# Neural-network predictions for possibly hypothetical materials

FeAc3O6(10-11) surface (#148), from the bulk band edges by ML-HSE06 → E_vac − E_VBM 5.04 eV
AgBi2Se3Cl (P21/m), Zr on Bi's site, in the growth that favours it most by ML-r2SCAN+rVV10 with HSE06 band edges (remark: further charges may be stable) → formation energy (E_F = E_g/2) 0.80 eV
Al2SiO4F2 (#62), F_{O} defect by ML-r2SCAN with HSE06 band edges (remark: further charges may be stable) → (+/0) CTL above the VBM 6.22 eV
IrNiO3 (#148) by ML-r2SCAN+U → predicted E_gap 0.05 eV
ordered HgSnSb0.5P1.5(210) surface (#5) by ML-r²SCAN → surface energy per unit area 0.48 J/m^2
ScCuTe2 (#160), at 300 K by ML-r2SCAN+rVV10 → κ_lat without phonon-isotope scattering 5.0 W/mK
Tl2SeBr6 (#128) by ML-r2SCAN+rVV10 → electron band mass 0.55 mₑ
WAuS2 (#187) by ML-r²SCAN → bulk modulus B 116 GPa